{"compound": "amorphous Si-Ca-O-N (cation ratio Si:Ca = 87:13, N/(N+O) = 0.17)", "method": "ML-r2SCAN+rVV10", "remark": "a learned potential made the glass", "ΔEf [eV/atom]": -2.6}
{"compound": "amorphous In41Sn25Ga23Hf11 oxide", "method": "ML-r2SCAN+rVV10", "remark": "a learned potential made the glass", "ΔEf [eV/atom]": -2.1}
{"compound": "amorphous SiBCN (atomic ratio Si:B:C:N = 26:22:47:5, 2.765 g/cm3)", "method": "ML-r2SCAN+rVV10", "remark": "a learned potential made the glass", "ΔEf [eV/atom]": 0.2}
{"compound": "amorphous GaBCaOx (Ga:B:Ca = 81:14:5)", "method": "ML-r2SCAN+rVV10", "remark": "a learned potential made the glass", "ΔEf [eV/atom]": -2.1}
{"compound": "amorphous AlMgSiTeOx (Al:Mg:Si:Te = 68:20:7:5)", "method": "ML-r2SCAN+rVV10", "remark": "a learned potential made the glass", "ΔEf [eV/atom]": -3.0}
{"compound": "amorphous Si65Co21B14 oxynitride with 60% N", "method": "ML-r2SCAN+rVV10", "remark": "a learned potential made the glass", "ΔEf [eV/atom]": -1.6}
{"compound": "amorphous SrHfOx (Sr:Hf = 53:47)", "method": "ML-r2SCAN+rVV10", "remark": "a learned potential made the glass", "ΔEf [eV/atom]": -3.5}
{"compound": "amorphous Fe65Zr27Mg8 oxide", "method": "ML-r2SCAN+rVV10", "remark": "a learned potential made the glass", "ΔEf [eV/atom]": -2.7}
{"compound": "amorphous InSnZnGaOx (In:Sn:Zn:Ga = 33:26:21:20)", "method": "ML-r2SCAN+rVV10", "remark": "a learned potential made the glass", "ΔEf [eV/atom]": -1.8}
{"compound": "amorphous Si-Al-Ca-O-N (cation ratio Si:Al:Ca = 50:37:13, N/(N+O) = 0.71)", "method": "ML-r2SCAN+rVV10", "remark": "a learned potential made the glass", "ΔEf [eV/atom]": -1.8}
{"compound": "amorphous Nb-La-O-N (cation ratio Nb:La = 94:6, N/(N+O) = 0.47)", "method": "ML-r2SCAN+rVV10", "remark": "a learned potential made the glass", "ΔEf [eV/atom]": -2.1}
{"compound": "amorphous C:H (19 at.% H, 2.209 g/cm3)", "method": "ML-r2SCAN+rVV10", "remark": "a learned potential made the glass", "ΔEf [eV/atom]": 0.4}
{"compound": "amorphous Ge–P–Te–Se (10 at.% Ge, 16 at.% P, 7 at.% Te and 67 at.% Se)", "method": "ML-r2SCAN+rVV10", "remark": "a learned potential made the glass", "ΔEf [eV/atom]": 0.0}
{"compound": "amorphous TaZrSiOx (Ta:Zr:Si = 60:23:17)", "method": "ML-r2SCAN+rVV10", "remark": "a learned potential made the glass", "ΔEf [eV/atom]": -3.1}
{"compound": "amorphous SiC (atomic ratio Si:C = 59:41, 2.430 g/cm3)", "method": "ML-r2SCAN+rVV10", "remark": "a learned potential made the glass", "ΔEf [eV/atom]": 0.3}
{"compound": "amorphous Al58B22Mg11Ni9 oxynitride with 50% N", "method": "ML-r2SCAN+rVV10", "remark": "a learned potential made the glass", "ΔEf [eV/atom]": -2.0}
{"compound": "amorphous Ti75Sc25 oxide", "method": "ML-r2SCAN+rVV10", "remark": "a learned potential made the glass", "ΔEf [eV/atom]": -3.4}
{"compound": "amorphous Ge–Te–Se (32 at.% Ge, 39 at.% Te and 29 at.% Se)", "method": "ML-r2SCAN+rVV10", "remark": "a learned potential made the glass", "ΔEf [eV/atom]": 0.0}
{"compound": "amorphous GeSrOx (Ge:Sr = 62:38)", "method": "ML-r2SCAN+rVV10", "remark": "a learned potential made the glass", "ΔEf [eV/atom]": -2.3}
{"compound": "amorphous Ge–Te–Se (12 at.% Ge, 74 at.% Te and 14 at.% Se)", "method": "ML-r2SCAN+rVV10", "remark": "a learned potential made the glass", "ΔEf [eV/atom]": 0.1}
{"compound": "amorphous Mo67Ni19Si7Co7", "method": "ML-DFT (r2SCAN)", "remark": "a learned potential made the glass", "ΔEf [eV/atom]": 0.2}
{"compound": "amorphous BaGaTaOx (Ba:Ga:Ta = 51:31:18)", "method": "ML-r2SCAN+rVV10", "remark": "a learned potential made the glass", "ΔEf [eV/atom]": -2.9}
{"compound": "amorphous In-Sn-O (cation ratio In:Sn = 77:23)", "method": "ML-r2SCAN+rVV10", "remark": "a learned potential made the glass", "ΔEf [eV/atom]": -1.8}
{"compound": "amorphous W60Mg25Co8Al7", "method": "ML-DFT (r2SCAN)", "remark": "a learned potential made the glass", "ΔEf [eV/atom]": 0.4}